# Estimates from a network trained on simulations

ML-r²SCAN+U run on CrNb2O7 in P21/c finished: effective hole mass = 4.4 mₑ
ML-PBEsol run on Ba8B12O25 in P-43m finished: bulk modulus B0 = 58 GPa
ML-r²SCAN+rVV10 with HSE06 band edges run on monolayer GaS on Hf(0001) (remark: this method failed a lab check) finished: electron injection barrier = 1.67 eV
ML-r2SCAN run on Sn in I41/amd, dilute Ir solute finished: solution energy referenced to the solute's elemental chemical potential = 0.24 eV
ML-HSE06 run on RbTiO3 in P-1, (001) surface plane, from the bulk band edges finished: ionisation energy = 4.88 eV
ML-r²SCAN+rVV10 run on Hf3Ni3As4 in I-43d, 300 K finished: κL (isotopically pure) = 3.6 W m⁻¹ K⁻¹
ML-HSE06 run on Al4SnSb2Se in I-42m, (110) surface plane, from the bulk band edges finished: ionisation energy = 5.17 eV
ML-HSE06 run on Tl2CrO4 (thallous chromate) in C2/m finished: high-frequency dielectric constant ε∞ = 4.50
ML-r2SCAN run on TeRh2Se3O3 in C2/c, (001) surface plane finished: E_surf = 0.31 J m-2
ML-r²SCAN+rVV10 run on P3121 BeF2(10-10) on R-3m KDyS2(10-14) (remark: this method failed a lab check) finished: W_sep = 0.88 J m-2
ML-r²SCAN+rVV10 with HSE06 band edges run on Im-3m Fe(110) on Cmce Bi2TeO6(010) (remark: this method failed a lab check) finished: electron injection barrier = 0.28 eV
ML-r²SCAN+rVV10 run on P63/mmc Hf(10-10) on Pm-3m HoMg(100) (remark: this method failed a lab check) finished: W_sep = 2.76 J m-2
ML-r2SCAN run on Zr3Sn on amorphous HfSiO4 (remark: a learned potential made the glass) finished: unrelaxed Wad = 1.60 J m-2
ML-r²SCAN+rVV10 run on PdRu2 in P63/mmc, (0001) surface plane finished: E_surf = 2.03 J m-2
ML-r2SCAN run on MnMo2 in Fmmm finished: plasma frequency = 4.37 eV
ML-r²SCAN+rVV10 run on Ta–Ge–Si–Sb glass (71 at.% Ta, 5 at.% Ge, 21 at.% Si and 3 at.% Sb) (remark: a learned potential made the glass) finished: mass per unit volume = 13.73 g cm⁻³
ML-HSE06 + spin-orbit coupling run on In0.3125Ga0.6875P/In0.0625Al0.3125Ga0.625P on InP(001) (remark: this method failed a lab check) finished: valence-band offset (In0.3125Ga0.6875P minus In0.0625Al0.3125Ga0.625P) = 0.06 eV
ML-r²SCAN+rVV10 with HSE06 band edges run on W(110) contact to ML GaTe (remark: this method failed a lab check) finished: electron injection barrier = 0.71 eV
ML-PBEsol run on LuFe5P3 in Pnma, (011) surface finished: E_surf = 2.35 J m-2
ML-r²SCAN with HSE06 band edges run on BaSiO3 (barium metasilicate) in R3c, Br dopant on an O site (remark: further charges may be stable) finished: (+/0) donor level above the valence band = 4.66 eV
ML-r²SCAN+rVV10 run on Pb2MgCdTe2O12 in P-3, single Pb ↔ O site swap, charge: 0 finished: defect formation energy E_form of a closely spaced antisite pair = 7.26 eV
ML-r²SCAN with HSE06 band edges run on LaRh3/ZnS(110) stack (remark: this method failed a lab check) finished: electron injection barrier = 1.11 eV
ML-HSE06 run on Zn4TlP3 in R-3m finished: predicted electronic band gap = 0.35 eV
ML-r²SCAN with HSE06 band edges run on BaAu2O4 in I41/a, Au vacancy (remark: further charges may be stable) finished: (+/0) donor level above the valence band = 0.98 eV
ML-r²SCAN with HSE06 band edges run on Zr3Si2/6H-SiC(000-1) stack (remark: this method failed a lab check) finished: electron injection barrier = 0.99 eV
ML-r2SCAN run on PbLuCuS3 in Cmcm, (111) surface plane finished: ionisation energy = 4.74 eV
ML-r2SCAN run on Ca3Zr7Ta21N29 in P3m1 finished: bulk modulus B0 = 289 GPa
ML-r²SCAN+U run on Mn3Fe3TiSbO12 in R3 finished: bulk modulus B0 = 182 GPa
ML-r²SCAN+rVV10 run on K12MgMn3In12Cl32 in P-6 finished: electron effective mass m* = 2.31 mₑ
ML-r²SCAN+rVV10 run on amorphous P64Hf36 oxide (remark: a learned potential made the glass) finished: formation energy relative to the pure elements = -2.85 eV per atom
ML-r²SCAN+rVV10 run on Rb3BAsP in Cc finished: bulk modulus B0 = 18.0 GPa
ML-r2SCAN run on Ba2SnIrO6 in P21/c (remark: without LO-TO splitting) finished: highest Γ-point phonon frequency = 738 cm-1